Neural-network predictions for real and hypothetical materials (not simulated directly)

With ML-r²SCAN, we obtain for the VPd3–Ga2AsSb (001) interface an interface energy of 0.00 J/m².
Calculations on the Ta2AlC–Ga2AsSb (110) interface with ML-r²SCAN yield an interface energy of 0.75 J/m².
With ML-r²SCAN, we obtain for the Lu–Si (110) interface an interface energy of -1.69 J/m².
Calculations on the BePd–ZnO (10-10) interface with ML-r²SCAN yield an interface energy of -0.85 J/m².